Machine-learning estimates, not calculations

Task: estimate the ML-estimated r²SCAN+rVV10 result for a TbHg(110)/Os(10-10) stack.
Answer: separation work 3.69 J m⁻²

Q: What does ML-estimated r²SCAN+rVV10 give for Cmme Pb2OClF(010) on Pa-3 PtP2(100)?
A: The separation work is 0.73 J m⁻².

Task: estimate the ML-estimated r²SCAN+rVV10 result for a ScB2(10-11)/Ir(110) stack.
Answer: separation work 4.79 J m⁻²

Q: What does ML-estimated r²SCAN+rVV10 give for a ThRh3(110)/V8N(110) stack?
A: The separation work is 5.86 J m⁻².

Q: What does ML-estimated r²SCAN+rVV10 give for Pnma Cr3C2(001) on F-43m AlAs(100) (remark: this method failed a lab check: work of separation)?
A: The separation work is 2.71 J m⁻².

Task: estimate the ML-estimated r²SCAN+rVV10 result for a SrHg(100)/AlInN2(010) [wurtzite (10-10)] stack (remark: this method failed a lab check: work of separation).
Answer: separation work 1.92 J m⁻²

Q: What does ML-estimated r²SCAN+rVV10 give for a SrMg2Bi2(0001)/SnO2(101) stack?
A: The separation work is 1.58 J m⁻².

Task: estimate the ML-estimated r²SCAN+rVV10 result for a WC(10-11)/Nd2O2Se(01-11) stack (remark: this method failed a lab check: work of separation).
Answer: separation work 2.01 J m⁻²

Q: What does ML-estimated r²SCAN+rVV10 give for a Nb2B3(010)/Si(110) stack (remark: this method failed a lab check: work of separation)?
A: The separation work is 3.78 J m⁻².

Task: estimate the ML-estimated r²SCAN+rVV10 result for a KNdTe2(10-14)/SrHBr(001) stack.
Answer: separation work 0.28 J m⁻²

Task: estimate the ML-estimated r²SCAN+rVV10 result for Cmce KO(010) on R-3m KDyS2(0001).
Answer: separation work 0.63 J m⁻²

Task: estimate the ML-estimated r²SCAN+rVV10 result for a TbHg(110)/cubic CdSe(110) stack (remark: this method failed a lab check: work of separation).
Answer: separation work 1.47 J m⁻²